According to ML-DFT-r2SCAN, (TiH<sub>4</sub>)<sub>2</sub>C<sub>2</sub>O<sub>4</sub>·H<sub>2</sub>O [P2<sub>1</sub>2<sub>1</sub>2] has a shear modulus of 15.4 GPa.
According to ML-DFT-r2SCAN, ZrAgZn [P-6m2] has a shear modulus of 49.0 GPa.
According to ML-DFT-r2SCAN, SrScZrN<sub>3</sub> [P6<sub>3</sub>mc] has a shear modulus of 102 GPa.
At the ML-DFT-r2SCAN level, Ru4GaCu4Si [P4mm] shows a shear modulus of 88 GPa.
At the ML-DFT-r2SCAN level, Fe<sub>4</sub>CrS<sub>8</sub> [C2/m] shows a shear modulus of 35.4 GPa.
At the ML-DFT-r2SCAN level, Ba<sub>2</sub>ZnO<sub>3</sub> [Cmc2<sub>1</sub>] shows a shear modulus of 24.6 GPa.
According to ML-DFT-r2SCAN, VRh2Ge3 [P-3] has a shear modulus of 65 GPa.
At the ML-DFT-r2SCAN level, CsZr<sub>2</sub>Rh<sub>4</sub>As<sub>2</sub> [I4/mmm] shows a shear modulus of 34.8 GPa.
According to ML-DFT-r2SCAN, Ca<sub>2</sub>MgNi<sub>3</sub>Sn<sub>4</sub> [P-4m2] has a shear modulus of 27.0 GPa.
According to ML-DFT-r2SCAN, Sc<sub>4</sub>AsS<sub>3</sub> [Pm-3m] has a shear modulus of 65 GPa.
At the ML-DFT-PBEsol level, La<sub>2</sub>CuN [Cmcm] shows a shear modulus of 29.7 GPa.
According to ML-DFT-PBEsol, Ca<sub>2</sub>ReC<sub>2</sub> [Pnma] has a shear modulus of 41.0 GPa.
At the ML-DFT-r2SCAN level, Sm8Zr2Sb16IrPd8N [I-4m2] shows a shear modulus of 39.7 GPa.
According to ML-DFT-PBEsol, Cs<sub>2</sub>Hf<sub>2</sub>Co<sub>4</sub>P<sub>5</sub> [I4/mmm] has a shear modulus of 43.7 GPa.
At the ML-DFT-r2SCAN level, BaPtIrGe<sub>2</sub> [I-4m2] shows a shear modulus of 40.7 GPa.
According to ML-DFT-r2SCAN, Cr2W3O12 [R-3] has a shear modulus of 28.8 GPa.